Surrogate-model predictions

monoclinic HfO2 (P21/c), one Sc atom in place of a host Hf atom with Cd occupying one Hf site as its nearest neighbour
functional: surrogate HSE06
binding energy (positive if they attract) (Fermi level at the conduction band's bottom): -0.33 eV

α-Al2O3, 1NN complex of a single Li interstitial with W at a site normally held by Al
functional: estimated HSE06
binding energy at E_F = the valence band's top: -1.09 eV

C-type Y2O3, nearest-neighbour pair of the C interstitial and F at a site normally held by O
functional: estimated HSE06
fixed-charge binding energy (q = +3): -0.3 eV

h-BN (P63/mmc), Na_B substitutional defect next to the C_B substitutional defect
functional: surrogate HSE06
energy released by the reaction C_B(+1) + Na_B(-1) → C_B–Na_B(0): 2.18 eV

quartz-type GeO2, Mo replacing a Ge atom next to interstitial Ni
functional: ML-predicted HSE06
charge-conserving binding energy for Mo_Ge(0) + Ni_i(0) → Mo_Ge–Ni_i(0): 0.45 eV

beta-Si3N4 (P63/m), In on Si's site next to Sn on Si's site
functional: ML-estimated HSE06
fixed-charge binding energy (q = -1): -0.17 eV

hexagonal La2O3 (P-3m1), nearest-neighbor pair of an extra, interstitial hydrogen atom and lithium on the lanthanum site
functional: ML-estimated HSE06
charge-conserving binding energy for Li_La(-2) + H_i(+1) → Li_La–H_i(-1): 0.99 eV

wurtzite AlN (P63mc), complex of a S atom occupying a N site and a W_Al substitution
functional: ML-HSE06
pair binding energy (S_N(0) + W_Al(-1) → S_N–W_Al(-1)): 1.92 eV

B1 MgO, nearest-neighbour configuration of the Co interstitial and the V_Mg defect
functional: ML-predicted HSE06
pair binding energy at total charge +2: 3.49 eV

silicon, Se_Si substitutional defect paired with one Co atom in an interstitial position at nearest-neighbour distance
functional: ML-predicted HSE06
energy lowering upon pairing, Se_Si(+1) + Co_i(+1) → Se_Si–Co_i(+2): -0.22 eV

sinoite (Si2N2O), complex of Mg at a Si site and a V_O vacancy
functional: ML-predicted HSE06
charge-neutral pair binding energy: 4.01 eV

4H-SiC, nearest-neighbor pair of an extra, interstitial iron atom and sulfur substituting for silicon
functional: ML-HSE06
binding energy of the pair in charge state +1: 0.82 eV

tetragonal SrTiO3, nearest-neighbour pair of the Cu_Sr substitutional defect and one Ga atom in place of a host Ti atom
functional: ML-estimated HSE06
E_B (neutral): 0.47 eV

rutile TiO2 (P42/mnm), interstitial Cr atom as a nearest neighbour of Al occupying one Ti site
functional: ML-predicted HSE06
binding energy (positive if they attract) (Al_Ti(-1) + Cr_i(+1) → Al_Ti–Cr_i(0)): 0.33 eV

beta-Ga2O3 (C2/m), C on Ga's site next to Mo on Ga's site
functional: estimated HSE06
binding energy (Fermi level at the conduction band's bottom): 0.35 eV

C (Fd-3m), Pd on C's site next to interstitial H
functional: estimated HSE06
binding energy (positive if they attract) (between neutral defects): 2.22 eV